Surrogate-model predictions

With surrogate HSE, we obtain for the complex formed by a vanadium interstitial defect and a Sc atom occupying a Cu lattice site in red copper oxide in Pn-3m a binding energy of the complex (positive if bound) for neutral defects of 0.89 eV.
Calculations on Cl_O bound to a nearest-neighbour O vacancy carrying total charge -1 in hafnon, HfSiO4 with ML-r2SCAN yield an energy barrier for diffusion (excluding formation) of 4.45 eV.
With estimated HSE06, we obtain for a complex of Be at an interstitial site and Y at a site normally held by La at nearest-neighbour separation in hexagonal La2O3 a pair binding energy for a Fermi level at mid-gap of 0.3 eV.
With ML-estimated HSE06, we obtain for Sr in place of one Zr atom paired with an extra, interstitial C atom in monoclinic ZrO2 (remark: shallow levels aren't counted) a ε(+2/-1) above the valence band maximum of 3.21 eV.
With estimated HSE06, we obtain for a complex of interstitial Be and interstitial H in C in Fd-3m a fixed-charge binding energy for Be_i(0) + H_i(-1) → Be_i–H_i(-1) of 1.26 eV.
Calculations on a cobalt atom at an interstitial site beside an I_Si substitution in zinc-blende SiGe (an ordered alloy) with surrogate HSE06 yield a pair binding energy at total charge -1 of 0.76 eV.
Calculations on the Al_Hf-W_Zr complex in Hf0.5Zr0.5O2 in hafnia's polar orthorhombic form, with Hf and Zr in alternate (001) planes with ML-predicted HSE06 (remark: shallow levels aren't counted) yield a thermodynamic charge transition level (0/-1) from the valence band of 3.82 eV.
With surrogate HSE06, we obtain for the Sr_Ga-Ga_i complex in β-Ga2O3 a neutral binding energy of 4.05 eV.
With ML-predicted HSE06, we obtain for a nearest-neighbor pair of Zr on the Al site and substitutional Nb on the Al sublattice in wurtzite AlN in P63mc a binding energy (Fermi level at the conduction band's bottom) of 1.3 eV.
With ML-estimated HSE06, we obtain for a complex of P substituting for N and Y replacing a Ga atom in wurtzite GaN (remark: shallow levels aren't counted) an energy of the +5/+4 transition above the valence band top of 0.04 eV.
With estimated HSE06, we obtain for a Ba_Hf substitution paired with interstitial beryllium in monoclinic HfO2 (remark: shallow levels aren't counted) a thermodynamic charge transition level (0/-2) from the valence band of 4.79 eV.
Calculations on B on C's site next to I on C's site in 3C-SiC with surrogate HSE06 yield a complex binding energy, B_C(-1) + I_C(+3) → B_C–I_C(+2) of 1.49 eV.
With ML-HSE06, we obtain for the 1NN complex of the Cr_i defect with a single P atom replacing Si in diamond cubic Si a complex binding energy for total charge +2 of -0.44 eV.
With ML-estimated HSE06, we obtain for interstitial O adjacent to one Zn atom in place of a host Si atom in α-quartz SiO2 (remark: shallow levels aren't counted) an energy of the +1/0 transition above the valence band top of 1.18 eV.
With ML-predicted HSE06, we obtain for a nearest-neighbor pair of an extra, interstitial potassium atom and substitutional iron on the silicon sublattice in orthorhombic Si2N2O a charge-conserving binding energy for Fe_Si(0) + K_i(+1) → Fe_Si–K_i(+1) of 0.49 eV.
With ML-predicted HSE06, we obtain for the nearest-neighbour configuration of the Be-on-Al substitution and Ti occupying one Al site in sapphire (Al2O3) a binding energy (positive if they attract) (Fermi level at the conduction band's bottom) of -0.37 eV.
With ML-HSE06, we obtain for Ag on Sn's site next to As on Sn's site in rutile SnO2 an equilibrium binding energy at the conduction band's bottom of 1.48 eV.
With estimated HSE06, we obtain for Cl substituting for Se directly beside one Ca atom in place of a host Zn atom in zinc-blende ZnSe in F-43m a pair binding energy for a Fermi level at the conduction band's bottom of 0.3 eV.
With ML-r2SCAN, we obtain for the +3 state of In on interstitial sites in LaAlO3 (rhombohedral) a hopping barrier for long-range diffusion of 1.18 eV.